Rough figures, taken from calculations and perturbed at random.

We consider largely disordered Hf3Rh on amorphous Al2O3 with 4.5 O/nm² between them (remark: a learned potential made the glass), for which the approximate r²SCAN unrelaxed work of adhesion is about 3.3 J/m2.
Result for Sc_Al or Sc_Ga at the Al0.5Ga0.5As/GaAs(001) interface (0.78 x 10^14 cm^-2), approximate r²SCAN level, E_seg (relative to bulk GaAs): about -0.11 eV.
Result for Ti on Hf's site next to interstitial O in monoclinic HfO2 (P21/c), approximate HSE level, (-2/0) defect level above the top of the valence band: about 2.4 eV.
In the case of SnO2(100) [P42/mnm] covered by LaLuO3(100) [Pnma], the VBM of LaLuO3 relative to SnO2 from approximate r2SCAN+rVV10 with HSE06 band edges is 0.28 eV.
The approximate r2SCAN+rVV10 with HSE06 band edges value of the VBM of WTeSe relative to InSe for a vertical InSe/WTeSe heterostructure of monolayers (remark: this method failed a lab check: barrier for holes) is 1.2 eV.
This section concerns C_As or C_P at the In0.5Ga0.5As/InP(001) interface (0.72 x 10^14 cm^-2), whose E_seg (relative to bulk InP) in approximate r²SCAN is -0.21 eV.
The table lists the approximate r2SCAN+rVV10 with HSE06 band edges CBM of AlP relative to SrUO4 for F-43m AlP(110) on R-3m SrUO4(11-20) as about 0.84 eV.
